Machine-learning estimates for materials that may not exist

amorphous Zr62N30Pd8
functional: ML-r²SCAN
remark: a learned potential made the glass; the modulus is about 15% above a fully relaxed glass's
tensile modulus: 137 GPa

monolayer Sb2Te3 on Cd(0001)
functional: ML-r²SCAN+rVV10 with HSE06 band edges
remark: this method failed a lab check
electron Schottky barrier: -0.31 eV

Sr8H12O3 [P-1]
functional: ML-HSE06
estimated band-gap energy: 4.15 eV

trigonal SiO2(10-10) on a Te(10-10) substrate
functional: ML-r²SCAN+rVV10 with HSE06 band edges
valence band lineup (SiO2 measured from Te): -4.16 eV

tetragonal BiTe4Tl [P4/nbm]
functional: ML-GW (G₀W₀@HSE06)
estimated band-gap energy: 0.48 eV

triclinic HgLaO8Pt2 [P1]
functional: ML-r²SCAN+rVV10
plasma frequency: 0.76 eV

monolayer WSSe (S side down) on Hf(10-10)
functional: ML-r²SCAN+rVV10
energy per unit area to separate the interface into unrelaxed slabs: 3.25 J/m²

Pd, dilute-limit Rh incorporation
functional: ML-r²SCAN
solution energy relative to the elemental solute: 0.22 eV

FePt(101) on a CaGe2O5(100) substrate
functional: ML-r²SCAN+rVV10
remark: this method failed a lab check
work of separation: 1.60 J/m²

HfTi2N4 [Pnma]
functional: ML-r²SCAN
shear modulus of elasticity: 144 GPa

tetragonal Sb [I4/mmm], dilute-limit Au incorporation
functional: ML-r²SCAN
solution energy relative to the elemental solute: 0.25 eV

Sc5C4 [C2/m], (31-2) surface
functional: an ML model of the study of adsorption in HSE06+D4 (starting from r²SCAN's structures)
ΔE_ads of O (HSE06-D4): -3.35 eV

I4/mcm Hf2Ge(211) on Fm-3m AgBr(110)
functional: ML-r²SCAN+rVV10 with HSE06 band edges
remark: this method failed a lab check
electron Schottky barrier: 0.20 eV

Sc3MnCu3Ge2 [P-62m], neutral Sc vacancy, Sc-rich
functional: ML-r²SCAN
formation enthalpy: 3.10 eV

Ge49Te25Sb16Se10 glass
functional: ML-r²SCAN+D3
remark: a learned potential made the glass
energy of formation: 0.03 eV atom⁻¹

B2O3(01−11)–In(101) interface
functional: ML-r²SCAN+rVV10
remark: this method failed a lab check
work of separation: 0.22 J/m²